Output of a DFT surrogate for real and hypothetical materials:

Calculations on HfW₂Al₄ (I4/mmm, #139) with ML-DFT (r2SCAN) yield a mean interband ε2 from 800 to 2500 nm of 37.6.